Estimates from a network trained on simulations for possibly hypothetical materials (not simulated directly).

[ML-r²SCAN] Mg6Zn5Cd9O20 (space group P2/c, no. 13) (remark: without LO-TO splitting): highest optical phonon frequency at Γ = 584 cm-1